Properties predicted by machine learning for known or invented materials (not simulated directly):

| Crystal | Symmetry | Functional | Young's modulus [GPa] |
|---|---|---|---|
| Ni₃MgB₂ | P6/mmm, no. 191 | ML-DFT-r2SCAN | 266 |
| HgK₂I₄ | P2₁, no. 4 | ML-r²SCAN+rVV10 | 11.6 |
| Ni₃Co₆Ge₄Se₅ | Pmm2, no. 25 | ML-DFT-r2SCAN | 173 |
| AlNi₂CdP | I4mm, no. 107 | ML-DFT-r2SCAN | 129 |
| Fe₄Sm₃BiO₁₂ | Pm, no. 6 | ML-r²SCAN+U | 209 |
| Al₃Ir₂Mg₂ | C2/m, no. 12 | ML-DFT-r2SCAN | 141 |
| Fe₂Rb₄Se₅ | C2, no. 5 | ML-r²SCAN+rVV10 | 20.3 |
| BiBa₂GeS₅ | Cmc2₁, no. 36 | ML-r²SCAN+rVV10 | 55 |
| Mn₉U₆Sr₂Si₁₇ | I4̄3m, no. 217 | ML-DFT-r2SCAN | 178 |
| Th₄FrSe₈ | R3̄m, no. 166 | ML-DFT-r2SCAN | 24.1 |
| TlKS₃ | Cmc2₁, no. 36 | ML-r²SCAN+rVV10 | 25.1 |
| K₃Fr₄Si₈Br₃O₂₄ | Pbca, no. 61 | ML-DFT-r2SCAN | 45.7 |
| ScTa2YC4 | P2/m | ML-DFT-r2SCAN | 410 |
| RuSi2NbO8 | Cmmm | ML-r²SCAN+U | 369 |
| DySn6GaGe5 | P-6m2 | ML-DFT-r2SCAN | 76 |
| Sn₃GaTb₂ | P6₃/mmc, no. 194 | ML-DFT-r2SCAN | 83 |
| TaCr4Mg | F-43m | ML-DFT-r2SCAN | 207 |
| Zr₅As₄ | P3̄m1, no. 164 | ML-DFT-r2SCAN | 152 |
| Zr₈Ni₃N₁₂ | R3̄m, no. 166 | ML-DFT-PBEsol | 215 |
| Fe₃AsGe₄ | R3, no. 146 | ML-DFT-r2SCAN | 183 |
| scandium dioxide | R3̄m, no. 166 | ML-DFT (LDA) | 159 |
| HfCa₂F₈ | I4₁/acd, no. 142 | ML-DFT-r2SCAN | 101 |
| Sc₂PSe | R3̄m, no. 166 | ML-r²SCAN+rVV10 | 162 |
| KSe3 | P21/c | ML-r²SCAN+rVV10 | 21.4 |